| Crystal | Space group | System | Functional | Remark | Result |
|---|---|---|---|---|---|
| (0 1 1)-oriented AuBa₃Mg surface | Fmmm | - | ML-r²SCAN | - | DFT-r2SCAN adsorption energy of atomic hydrogen -0.63 eV |
| PbSrF6 | Cmme | - | ML-HSE | - | ε∞ 2.39 |
| RbS₂SeSn | P1̄ | - | ML-r2SCAN+rVV10 | - | K0 21.2 GPa |
| a-SiO₂/(La,Ba)Ox/a-HfO₂ (La:Ba = 75:25 in the interlayer) | - | - | ML-r²SCAN | a learned potential made the glass; this method failed a lab check; the HfO2 is largely crystalline | threshold voltage shift ΔVth -0.889 V |
| (1 0 1̄)-oriented C₁₇H₁₈O surface | P1̄ | - | ML-r2SCAN+rVV10 | - | ionisation energy 5.03 eV |
| potassium chloride (100) [Fm3̄m] deposited on chromium(100) [Im3̄m] | - | - | ML-r2SCAN+rVV10 | this method failed a lab check | ideal work of separation 0.52 J/m2 |
| pentaniobium trisilicide/SiGe(100) interface | - | - | ML-r²SCAN | - | interfacial energy 1.46 J/m2 |
| (0 1 0)-oriented C₁₄H₉BrN₂ surface | P2₁ | - | ML-r²SCAN | - | ionisation energy 5.40 eV |
| SiMgOxNy glass (Si:Mg = 78:22, O:N = 78:22) | - | - | ML-r2SCAN with HSE06's shift | a learned potential made the glass; this method failed a lab check | predicted Tauc band gap 5.67 eV |
| LiMoNi₂Pt₄Sr₅ | C2/m | - | ML-PBEsol + spin-orbit coupling | - | ρ(300 K) 63 μΩ-cm |
| Cs₂MgS₃ | P1̄ | neutral Va_Mg center, magnesium-rich environment | ML-r2SCAN+rVV10 | - | E_f 4.65 eV |
| junction between β-Al₀.₇₅Ga₁.₂₅O₃ and β-Al₀.₅In₀.₂₅Ga₁.₂₅O₃, coherently strained to (010)-oriented β-AlIn₀.₂₅Ga₀.₇₅O₃ | - | - | an ML model of a dielectric-dependent hybrid + spin-orbit coupling | this method failed a lab check | valence band offset Ev(first layer) − Ev(second layer) -0.09 eV |